## tetragonal Zr₂NAu₇ (space group P4̄m2, No. 115)
ML-r2SCAN meta-GGA results
lowest plasma frequency: 2.83 eV

## rhombohedral CaLa₂Ni₂O₆ (space group R3̄c, No. 167), lanthanum self-interstitial (Laᵢ)
ML-r²SCAN with HSE06 band edges results
remark: further charges may be stable
transition level below conduction band (+1/0): 1.14 eV

## monoclinic ordered Hf₃Mg₀.₄Hg₀.₆SiAu (space group P2/m, No. 10)
ML-r2SCAN meta-GGA results
density: 12.7 g/cm³

## ZrNiZn2 (space group Pmmn)
ML-r2SCAN meta-GGA results
wavelength (dip in reflectance): 492 nm